Rough figures, taken from calculations and perturbed at random

C-type yttria, oxygen-site chlorine (Cl_O) by approximate HSE06 => donor level (0/+) above E_v 5.07 eV
monoclinic HfO2 in P21/c, Hf vacancy by approximate HSE06 (remark: v_Hf(+1) can rearrange into a lower defect; the host may rearrange around v_Hf(+1); a lower state of v_Hf(+1) may be missing; the host may rearrange around v_Hf(0)) => donor level (0/+) above E_v 0.32 eV
AlAs (aluminum arsenide), vacancy–silicon defect pair (V_As–Si_Al) by approximate HSE06 (remark: Si_Al–v_As(-2) can rearrange into a lower defect; Si_Al–v_As can rearrange into a lower defect; at or just beyond a band edge in HSE06) => double acceptor level (2−/−) above E_v 2.13 eV
A-type lanthana, germanium–germanium defect pair (Ge_La–Ge_La) by approximate HSE06 (remark: the host may rearrange around Ge_La–Ge_La(+3)) => triple donor level (2+/3+) above E_v 0.61 eV
2H-tungsten diselenide, phosphorus–nitrogen defect pair (P_Se–N_Se) by approximate HSE06 => acceptor level (−/0) above E_v 0.73 eV
rhombohedral LAO, vacancy–nitrogen defect pair (V_O–N_O) by approximate HSE06 => triple donor level (2+/3+) above E_v 1.58 eV
wurtzite AlN in P63mc, Hf on Al's site by approximate HSE06 => donor level (0/+) above E_v 5.1 eV
GaN (gallium nitride), scandium–boron defect pair (Sc_Ga–B_Ga) by approximate HSE06 => donor level (0/+) above E_v -0.08 eV
2H-tungsten disulfide in P6_3/mmc, no. 194, hydrogen–oxygen defect pair (H_i–O_S) by approximate HSE06 (remark: at or just beyond a band edge in HSE06) => acceptor level (−/0) above E_v 2 eV
α-quartz silica, magnesium–fluorine defect pair (Mg_Si–F_O) by approximate HSE06 (remark: the host may rearrange around F_O–Mg_Si(+1)) => donor level (0/+) above E_v 1.62 eV
HfZrO4 in Pc, C on O's site next to La on Zr's site, an ordered alloy by approximate HSE06 => donor level (0/+) above E_v 3.12 eV
corundum (aluminum oxide), oxygen–germanium defect pair (O_i–Ge_Al) by approximate HSE06 => double donor level (+/2+) above E_v 1.34 eV
InGaZnO4 (IGZO) in P2/m, no. 10, tungsten–hafnium defect pair (W_In–Hf_In), ordered alloy by approximate HSE06 (remark: Hf_In–W_In(+4) may not be converged) => transition level (3+/4+) above E_v 2.09 eV
monoclinic gallium(III) oxide, oxygen-site nitrogen (N_O) by approximate HSE06 => transition level (2+/4+) above E_v 0.95 eV
beta-silicon nitride, vacancy–titanium defect pair (V_N–Ti_Si) by approximate HSE06 => triple acceptor level (3−/2−) above E_v 5.05 eV
tetragonal rutile tin dioxide, indium–gallium defect pair (In_Sn–Ga_Sn) by approximate HSE06 (remark: the host may rearrange around Ga_Sn–In_Sn(0)) => acceptor level (−/0) above E_v 1.36 eV
4H-SiC in P63mc, vacancy of C next to a vacancy of C by approximate HSE06 => acceptor level (−/0) above E_v 2.19 eV
m-zirconium dioxide, hydrogen–niobium defect pair (H_i–Nb_Zr) by approximate HSE06 => donor level (0/+) above E_v 3.47 eV
bixbyite indium(III) oxide, carbon–carbon defect pair (C_O–C_O) by approximate HSE06 (remark: C_O–C_O(+6) may not be converged; a level of C_O–C_O may be missing) => transition level (4+/6+) above E_v 0.74 eV
InP (indium phosphide), vacancy–vacancy defect pair (V_P–V_In) by approximate HSE06 => transition level (2−/0) above E_v 0.64 eV
Si (silicon), hydrogen–bismuth defect pair (H_i–Bi_Si) by approximate HSE06 (remark: at or just beyond a band edge in HSE06) => transition level (0/2+) above E_v -0.08 eV
MgO in Fm-3m, F on O's site next to a vacancy of Mg by approximate HSE06 => donor level (0/+) above E_v 0.03 eV
zinc-blende SiGe in F-43m, C on Si's site next to P on Ge's site, an ordered alloy by approximate HSE06 (remark: C_Si–P_Ge(+1) can rearrange into a lower defect; C_Si–P_Ge(0) can rearrange into a lower defect) => donor level (0/+) above E_v 1 eV
wurtzite ZnO in P63mc, Li on Zn's site next to Na on Zn's site by approximate HSE06 => double acceptor level (2−/−) above E_v 1.68 eV